Rough figures, taken from calculations and perturbed at random

4H-SiC, interstitial H next to an As-on-Si substitution
functional: approximate hybrid DFT (HSE06)
transition level ε(0/2+) measured from the VBM: 1.51 eV

α-Al<sub>2</sub>O<sub>3</sub>, interstitial H next to a F-on-O substitution
functional: approximate hybrid DFT (HSE06)
transition level ε(0/2+) measured from the VBM: 4.56 eV

2H-WS<sub>2</sub>, interstitial H next to a W monovacancy
functional: approximate hybrid DFT (HSE06)
remark: v_W–H_i(-3) may not be converged; at or just beyond a band edge in HSE06
transition level ε(3-/2-) measured from the VBM: 1.41 eV

zircon-type ZrSiO<sub>4</sub>, Si monovacancy next to a F-on-O substitution
functional: approximate hybrid DFT (HSE06)
remark: F_O–v_Si can rearrange into a lower defect
transition level ε(3-/0) measured from the VBM: 2.43 eV

m-HfO<sub>2</sub>, Mg-on-Hf substitution next to an Al-on-Hf substitution
functional: approximate hybrid DFT (HSE06)
remark: the host may rearrange around Al_Hf–Mg_Hf(0); the host may rearrange around Al_Hf–Mg_Hf(-1)
transition level ε(-/0) measured from the VBM: 0.44 eV

ordered Hf<sub>0.5</sub>Zr<sub>0.5</sub>O<sub>2</sub> in Pc, Y-on-Hf substitution next to a La-on-Hf substitution, alloy in an ordered configuration
functional: approximate hybrid DFT (HSE06)
transition level ε(2-/0) measured from the VBM: 1.22 eV

C in Fd-3m, substitutional O impurity next to a substitutional As impurity
functional: approximate hybrid DFT (HSE06)
remark: As_C–O_C(0) has rearranged away from the named sites; As_C–O_C(-1) is lower with its parts further apart
transition level ε(-/0) measured from the VBM: 3.13 eV

wurtzite GaN in P6<sub>3</sub>mc, Mn-on-Ga substitution next to an As-on-N substitution
functional: approximate hybrid DFT (HSE06)
transition level ε(+/2+) measured from the VBM: 0.3 eV